Surrogate-model predictions

- rutile SnO2 (P42/mnm), C_O-Nb_Sn pair: estimated HSE06 (remark: shallow levels aren't counted) position of the 0/-1 level above the VBM 2.84 eV
- monoclinic ZrO2, 1NN complex of substitutional Mg on the Zr site with one Fe atom in an interstitial position: estimated HSE06 (remark: shallow levels aren't counted) (+3/+1) level measured from the valence band maximum 0.61 eV
- rutile TiO2 (P42/mnm), Fe on Ti's site next to Te on O's site: estimated HSE06 (remark: shallow levels aren't counted) +2/+1 ionization level above the VBM 1.12 eV
- polar orthorhombic HfO2 (Pca21), complex of carbon at an oxygen site and manganese at a hafnium site: ML-predicted HSE06 (remark: shallow levels aren't counted) thermodynamic -1/-3 level above the valence band 3.82 eV
- zinc-blende GaP, Nb at a Ga site paired with Si replacing a Ga atom: estimated HSE06 (remark: shallow levels aren't counted) transition level above valence band (+1/0) 1.79 eV
- β-Ga2O3, F_O-Co_i complex: surrogate HSE06 (remark: shallow levels aren't counted) +2/0 charge-state transition energy above the VBM 4.11 eV
- 3C-SiC, C interstitial beside substitutional Sn on the Si sublattice: ML-estimated HSE06 (remark: shallow levels aren't counted) E(0/-1) − E_VBM 1.99 eV
- cubic BAs (F-43m), first-neighbour pair formed by the Ge_B substitutional defect and a vacant As site: estimated HSE06 (remark: shallow levels aren't counted) thermodynamic +1/0 level above the valence band 0.51 eV
- quartz (SiO2) (P3221), S on the O sublattice adjacent to O at a site normally held by Si: estimated HSE06 (remark: shallow levels aren't counted) ε(0/-1) referenced to the valence band edge 5.12 eV
- litharge-type SnO, Fe_Sn-Y_Sn complex: ML-estimated HSE06 (remark: shallow levels aren't counted) transition level above valence band (+2/+1) 0.12 eV
- rutile GeO2, Mo_Ge substitutional defect as a nearest neighbour of the Nb_Ge substitutional defect: ML-HSE06 (remark: shallow levels aren't counted) E(+3/+2) − E_VBM 1.92 eV
- diamond, complex of a single Ga atom replacing C and H at an interstitial site at nearest-neighbour separation: ML-predicted HSE06 (remark: shallow levels aren't counted) 0/-1 level, VBM-referenced 4.29 eV